compound  functional  remark  result
KSb0.5Ta0.5O3/SrSn0.75Zr0.25O3 heterojunction, coherently strained to (001)-oriented Ba0.5Sr0.5Sn0.25Ge0.75O3  an ML model of a dielectric-dependent hybrid+SOC  this method failed a lab check  ΔEv (KTa0.5Sb0.5O3 relative to SrZr0.25Sn0.75O3) 0.03 eV
β-Al0.25In0.25Ga1.5O3/β-Al0.75In0.5Ga0.75O3 heterojunction, coherently strained to (−201)-oriented β-Al0.5In0.5GaO3  an ML model of a dielectric-dependent hybrid+SOC  this method failed a lab check  ΔEv (β-Al0.25In0.25Ga1.5O3 relative to β-Al0.75In0.5Ga0.75O3) -0.08 eV